Surrogate-model predictions

1. monoclinic ZrO2, nearest-neighbour pair of the Si-on-O substitution and the W-on-Zr substitution: surrogate HSE06 binding energy associated with Si_O(-1) + W_Zr(+1) → Si_O–W_Zr(0) 2.27 eV
2. zinc-blende AlAs (F-43m), Ca on Al's site next to interstitial C: ML-predicted HSE06 binding energy when E_F lies at the valence band's top 1 eV
3. anatase TiO2 (I41/amd), substitutional Na on the Ti site in the first coordination shell of one Sn atom in place of a host Ti atom: ML-predicted HSE06 binding energy (positive if they attract) (Na_Ti(-1) + Sn_Ti(0) → Na_Ti–Sn_Ti(-1)) 0.1 eV
4. HfO2 (P21/c), Mn migration by the vacancy mechanism, monoclinic, on Hf's site, paired with a vacancy of Hf, charge -3: ML-estimated r2SCAN long-range migration barrier 2.89 eV
5. quartz-type GeO2, single Ca atom replacing Ge adjacent to an interstitial Be atom: surrogate HSE06 (remark: shallow levels aren't counted) transition level above valence band (+1/0) 1.82 eV
6. tetragonal SrTiO3 (I4/mcm), Sc-on-Ti substitution paired with As substituting for Ti at nearest-neighbour distance: ML-predicted HSE06 binding energy (positive if they attract) (As_Ti(-1) + Sc_Ti(-1) → As_Ti–Sc_Ti(-2)) -0.1 eV
7. LaAlO3, mobile interstitial I [+1], rhombohedral: ML-estimated HSE06 rate-limiting migration barrier 1.44 eV
8. diamond-cubic Ge (Fd-3m), nearest-neighbor pair of Cl on the Ge site and a Bi atom occupying a Ge site: ML-HSE06 charge-neutral pair binding energy 1.43 eV